Neural-network predictions for materials that may not exist (not calculations)

ML-r2SCAN+rVV10 run on amorphous Si₀.₇₅Hf₀.₂₅O₁.₀₈₅N₀.₆₁ (remark: a learned potential made the glass) finished: formation energy per atom = -2.36 eV atom⁻¹
ML-r2SCAN+rVV10 run on amorphous (TeO₂)₀.₆₄₃(La₂O₃)₀.₁₇(HfO₂)₀.₁₈₇ (remark: a learned potential made the glass) finished: formation energy per atom = -2.27 eV atom⁻¹
ML-r2SCAN+rVV10 run on amorphous Ti45La40Ta15 oxide (remark: a learned potential made the glass) finished: formation energy per atom = -3.52 eV atom⁻¹
ML-r2SCAN+rVV10 run on amorphous Ge41Sb33Se26 (remark: a learned potential made the glass) finished: formation energy per atom = 0.03 eV atom⁻¹